Predictions of a model fitted to DFT (not simulated directly)

Calculations on I-42d ZnCN2(110) on Pm-3m BaSnO3(110) with ML-r²SCAN+rVV10 with HSE06 band edges yield an Ev(ZnCN2) - Ev(BaSnO3) of 1.1 eV.

Calculations on CoAs on GaN(0001) with ML-DFT-r2SCAN yield an interfacial energy of 1.6 J m-2.

With ML-DFT-r2SCAN, we obtain for ZnScON in P1 an estimated Eg of 2.3 eV.

With ML-DFT-r2SCAN, we obtain for the RhPt(11-22) surface in P-6m2, no. 187 a WF of 5.1 eV.

With ML-HSE06+SOC, we obtain for the junction between Ga0.875In0.125Sb and In0.125Al0.75Ga0.125Sb, strained to InAs0.125P0.875 (001) (remark: this method failed a lab check) an Ec(In0.125Al0.75Ga0.125Sb) - Ec(In0.125Ga0.875Sb) of 0.1 eV.

With ML-DFT-r2SCAN, we obtain for amorphous Ti65La35 oxide (remark: a learned potential made the glass) a DC dielectric constant of 27.

With an ML model of a dielectric-dependent hybrid+SOC, we obtain for KTaO3/SrSnO3 on LaAlO3(001) (remark: this method failed a lab check) an Ec(SrSnO3) - Ec(KTaO3) of 0.7 eV.

Calculations on Sc2AlZrN4H in P212121, no. 19 with ML-DFT-r2SCAN yield a B0 of 185 GPa.

With ML-r²SCAN+rVV10 with HSE06 band edges, we obtain for hexagonal AlN(10-10) deposited on cubic Si(111), coincidence cell 4 an Ev(AlN) - Ev(Si) of -2.8 eV.

With ML-DFT-r2SCAN, we obtain for the Hf6V3N(010) surface in Cmc21, no. 36 a surface formation energy of 2.0 J m-2.

With ML-DFT-r2SCAN, we obtain for Pt6Cu5Ge in Immm an estimated Eg of 0.0 eV.

With ML-r²SCAN+rVV10, we obtain for Ba8RhP3I4 in C2 a mh of 7 mₑ.

With ML-DFT-r2SCAN, we obtain for Y3FeAlSe7 in P63, no. 173 an electron effective mass of 5 mₑ.

With ML-DFT-HSE06, we obtain for Hf3VS8 in R-3m, no. 166 an estimated Eg of 0.8 eV.

With ML-r²SCAN+rVV10, we obtain for Pt3Sn(111) on TiSi2(010) (C49 structure) (remark: this method failed a lab check) a separation work of 3.4 J m-2.

With ML-r²SCAN+rVV10, we obtain for a-Zr3Sb15Se82 (remark: a learned potential made the glass) a ρ of 4.7 g/cm3.